Compound, Space group, Theory, Highest longitudinal phonon frequency at gamma [cm-1]
FrY₃Cr₂O₈(OH)₆, R-3m, ML-r²SCAN, 3778
YN, Fm-3m, ML-r²SCAN, 549
BaTaF₇, P2₁/m, ML-r²SCAN, 674
La₂Sc₃BiAs₄O₁₉, P-1, ML-r²SCAN, 915
FrYTe₂, R-3m, ML-r2SCAN+rVV10, 184
YAl₄N₅, Pmn2₁, ML-r²SCAN, 880
AgBe₂AlSe₄, I-42m, ML-r2SCAN+rVV10, 517
MgNiP2S7, R3c, ML-r2SCAN+U, 621